Compound; Space group; Theory; Birefringence at long wavelengths
TaBiBa₂O₆; P4/nmm, #129; ML-r2SCAN shifted to the HSE06 gap with spin–orbit coupling; 0.04
Pa₂SrBa₃O₉; P3̄m1, #164; ML-r2SCAN shifted to the HSE06 gap; 0.018
CuCo₂V₂O₈; P1̄, #2; ML-r2SCAN+U shifted to the HSE06 gap; 0.16
Zn₂O₅S; Pnnm, #58; ML-r2SCAN shifted to the HSE06 gap; 0.020